PdSc3Si3 (space group #12) / ML-r²SCAN / elastic constant (C66): 76 GPa
AlCo2Nd (space group #12) / ML-r²SCAN / elastic constant (C66): 46 GPa
HgSbP (space group #5) / ML-r2SCAN+rVV10 / elastic constant (C66): 17 GPa
Sr2LaSbO6 (space group Pc) / ML-r²SCAN / elastic constant (C66): 66 GPa
CuBa2 (space group #12) / ML-r²SCAN / elastic constant (C66): 6 GPa
Re2Ga6Lu2YB (space group #47) / ML-r²SCAN / elastic constant (C66): 83 GPa
Rh7AsP3 (space group #139) / ML-r²SCAN / elastic constant (C66): 126 GPa
Sn4ZnNi2La (space group #71) / ML-r²SCAN / elastic constant (C66): 41 GPa
In2Ag12SnGe (space group Imma) / ML-r²SCAN / elastic constant (C66): 29 GPa
Co2K3Cl7 (space group #5) / ML-r2SCAN+U / elastic constant (C66): 12 GPa
CuSn4Sb (space group #115) / ML-r2SCAN+rVV10 / elastic constant (C66): 21 GPa
Mg4Ti4Al4Cu2NiPt (space group P-42m) / ML-r²SCAN / elastic constant (C66): 54 GPa
NiGa2SiO6 (space group C2/c) / ML-r2SCAN+U / elastic constant (C66): 61 GPa
Nd4B4O11F2 (space group #15) / ML-r²SCAN / elastic constant (C66): 65 GPa
MnAlV4O12 (space group P1) / ML-r2SCAN+U / elastic constant (C66): 35 GPa
SnMgNi2S4 (space group #121) / ML-r2SCAN+rVV10 and r2SCAN / elastic constant (C66): 31 GPa